Surrogate-model predictions

ML-r2SCAN+rVV10 gives ScGe₂ (010) with a LaRh₂ (110) overlayer a separation work of 3.48 J m⁻².
ML-r2SCAN+rVV10 gives Fd-3m LaMg2(110) on Fm-3m Cs2PbCl6(110) (remark: this method failed a lab check: work of separation) a separation work of 2.56 J m⁻².
ML-r2SCAN+rVV10 gives Ni₃C (01-12) with a MgPd (111) overlayer a separation work of 3.14 J m⁻².
ML-r2SCAN+rVV10 gives Sr₃Sn₂O₇ (100) with a Pd (100) overlayer (remark: this method failed a lab check: work of separation) a separation work of 1.13 J m⁻².